Hf4N3 [C2/c], (201) surface
functional: ML-r²SCAN
work function: 3.26 eV

Zn10Ir20Ru9Au6(160) surface [Amm2]
functional: ML-r²SCAN+rVV10
work function: 5.12 eV

YV2Si2(001) surface [I4/mmm]
functional: ML-r²SCAN
work function: 2.58 eV

Hf3Cu4B4(110) surface [P4_2/mbc]
functional: ML-r²SCAN
work function: 4.10 eV